Machine-learning estimates, not calculations

Nb, vacancy-mediated As_Nb (V_Nb partner), bcc / ML-predicted r2SCAN / migration barrier: 1.09 eV
HfO2, interstitial Ag atom with charge -1, polar orthorhombic / ML-r2SCAN / energy barrier for diffusion (excluding formation): 1.21 eV
wurtzite AlN, Fe_Al-Zn_Al pair / ML-predicted HSE06 / pair binding energy (Fe_Al(0) + Zn_Al(-1) → Fe_Al–Zn_Al(-1)): 0.09 eV
zinc-blende GaAs, Be_Ga-Cr_i complex / ML-estimated HSE06 (remark: shallow levels aren't counted) / position of the +1/0 level above the VBM: 0.47 eV
wurtzite BeO (P63mc), first-neighbour pair formed by one C atom in place of a host O atom and an interstitial Li atom / estimated HSE06 / complex binding energy for total charge 0: 1.66 eV
bulk 2H-WSe2, lanthanum replacing a tungsten atom paired with lithium at a tungsten site / estimated HSE06 / energy gain upon La_W(-1) + Li_W(-1) → La_W–Li_W(-2): 1.22 eV
zinc-blende GaP, Sb_int, q = 0 / ML-estimated r2SCAN / migration barrier: 0.77 eV
zinc-blende InP (F-43m), Ca_In-Si_In complex / ML-estimated HSE06 / binding energy, neutral complex from neutral partners: 1.76 eV